Estimates, from a fitted model

For each compound: ML-estimated formation enthalpy per atom [eV/atom]; ML-estimated melting temperature [K]
Li₄Dy₃Zn₂I₁₇: -1.33 816
Bi₆PtO₁₂: -1.11 1205
Dy₂SiS₅ (C2/c, no. 15): -1.79 1620
In₄SiHgPd₂: -0.37 860
Cr₂Ag₅ (I4/m, no. 87): 0.12 1210
Zr2CrO5: -3.30 2247
Co1.78Al1.22O4: -2.26 2209
Pd₂O₈N: -0.23 587
S₁₀.₉Co₂.₁: -0.23 635
DyVCr₂O₇: -2.77 1862
Rh2S: -0.32 1525
GdRe₂: -0.16 2433
BCl₂.₉₄Br₀.₀₆ (P6₃/m, no. 176): -1.09 191
Be3As2 (Ia-3): -0.28 1788
OIN: 0.24 321
Na₄Ni₃F₁₀: -2.61 1224
CeMn₂ (Fd3̄m, no. 227): -0.13 1245
Ag₂Ga (P4/nmm, no. 129): -0.05 795
Sn₃Ir₁₀: -0.15 1996
MgSn₂Cu: -0.14 743
Co₂TiPb (Fm3̄m, no. 225): -0.18 1527
Cd2C: 0.58 963
PbPd (P6₃/mmc, no. 194): -0.37 989
H6C3P4I6: 0.02 467